A fitted model's guesses for materials that may not exist (not calculations).

With ML-r2SCAN+rVV10, we obtain for ML BiOCl on a NiTe2 electrode a unrelaxed work of separation of 0.2 J/m².
Calculations on the (110) surface of CaInNbO5 (space group C2/c) (from the bulk band edges) with ML-DFT-HSE06 yield an ionization energy of 7.3 eV.